A fitted model's guesses

ML-r²SCAN predicts that a (11-20)-oriented CaY3Al4Sn4Pd5 surface (P3m1, no. 156) has a work function of 4.00 eV.

ML-r²SCAN predicts that the TiAl3/Si(110) interface, with Ge segregated at the interface has an interface energy of 1.01 J/m².

ML-r2SCAN+rVV10 gives Ca(111)/YB6(111) (calcium hexaboride structure) (remark: this method failed a lab check) a work of separation of 1.67 J/m².

ML-r2SCAN+rVV10 gives LaO2 (P-1, no. 2) a shear modulus of 39.4 GPa.

ML-r²SCAN predicts that the (001) surface of Ca4As3Bi (Pmm2) has a surface energy of 0.52 J/m2.

ML-HSE06 with spin-orbit coupling gives AuInS2 (P3m1, no. 156) an estimated band gap of 1.14 eV.

ML-r2SCAN+rVV10 gives glassy W0.67Y0.29Zr0.04O2.525 (remark: a learned potential made the glass) a density of 5.70 g/cm³.

ML-r²SCAN gives the Mg3La/amorphous HfO2 interface (remark: a learned potential made the glass) a unrelaxed work of separation of 2.27 J/m².